Machine-learning estimates, not calculations

{"compound": "Y3Ge5(010) deposited on ThN(100)", "method": "surrogate r2SCAN+rVV10", "ideal work of separation (W_sep) [J/m²]": 1.62}
{"compound": "Ir2Si(001) deposited on ferroelectric orthorhombic ZrO2(100)", "method": "surrogate r2SCAN+rVV10", "remark": "this method failed a lab check: work of separation", "ideal work of separation (W_sep) [J/m²]": 1.6}
{"compound": "RbCaF3(100) deposited on SrO(100)", "method": "surrogate r2SCAN+rVV10", "ideal work of separation (W_sep) [J/m²]": 0.68}
{"compound": "TiN(100) deposited on Fe4N(100)", "method": "surrogate r2SCAN+rVV10", "ideal work of separation (W_sep) [J/m²]": 3.19}
{"compound": "V3B4(001) deposited on NbP(101)", "method": "surrogate r2SCAN+rVV10", "ideal work of separation (W_sep) [J/m²]": 4.08}
{"compound": "Nb2C(100) deposited on BaS(100)", "method": "surrogate r2SCAN+rVV10", "remark": "this method failed a lab check: work of separation", "ideal work of separation (W_sep) [J/m²]": 1.25}
{"compound": "HfSiS(001) deposited on Al(111)", "method": "surrogate r2SCAN+rVV10", "ideal work of separation (W_sep) [J/m²]": 0.62}
{"compound": "RuO2(110) deposited on TmIn3(110)", "method": "surrogate r2SCAN+rVV10", "ideal work of separation (W_sep) [J/m²]": 3.2}
{"compound": "Rh(001)–rock salt-type NbC(110) interface", "method": "surrogate r2SCAN+rVV10", "remark": "this method has passed no lab check, and failed one on pairs that react", "separation work [J/m²]": 5.14}
{"compound": "CoGe2(111) deposited on MgAu(110)", "method": "surrogate r2SCAN+rVV10", "ideal work of separation (W_sep) [J/m²]": 1.8}
{"compound": "TiGa3(001) deposited on NbB2(0001)", "method": "surrogate r2SCAN+rVV10", "ideal work of separation (W_sep) [J/m²]": 4.62}
{"compound": "MnIr(112) deposited on TiRe(100)", "method": "surrogate r2SCAN+rVV10", "ideal work of separation (W_sep) [J/m²]": 4.9}
{"compound": "Fm-3m Rh(111) on P63/mmc Ru(10-10)", "method": "surrogate r2SCAN+rVV10", "ideal work of separation (W_sep) [J/m²]": 5.34}
{"compound": "Pd3S(001) deposited on V2MoO8(010)", "method": "surrogate r2SCAN+rVV10", "remark": "this method failed a lab check: work of separation", "ideal work of separation (W_sep) [J/m²]": 1.49}
{"compound": "ThRh3(110) deposited on Na2Se(111)", "method": "surrogate r2SCAN+rVV10", "remark": "this method failed a lab check: work of separation", "ideal work of separation (W_sep) [J/m²]": 1.21}
{"compound": "I4/mmm Pa(101) on P4/mmm CuAu(110)", "method": "surrogate r2SCAN+rVV10", "ideal work of separation (W_sep) [J/m²]": 3.57}